Rough figures, taken from calculations and perturbed at random

Q: What does approximate HSE06 give for the (Va_N + C_Ga) complex in wurtzite GaN (remark: C_Ga–v_N can rearrange into a lower defect)?
A: The binding energy (energy cost of separating the pair) for C_Ga⁺¹ + Va_N⁺³ → (C_Ga–Va_N)⁺⁴ is 0.97 eV.

Task: estimate the approximate HSE06 result for the (In_Hf + Al_Hf) complex in monoclinic HfO₂ (space group #14).
Answer: binding energy (energy cost of separating the pair) for Fermi energy at the conduction band edge -0.03 eV

Task: estimate the approximate HSE06 result for the (Ge_Ga + Fe_Ga) complex in beta-Ga₂O₃ (space group #12).
Answer: binding energy (energy cost of separating the pair) for neutral pair from neutral constituents 1.02 eV

Task: estimate the approximate HSE06 result for substitutional vanadium on the Si site paired with Si on the C site in 4H-SiC.
Answer: binding energy (energy cost of separating the pair) for Si_C⁰ + vanadium_Si⁰ → (Si_C–vanadium_Si)⁰ 0.61 eV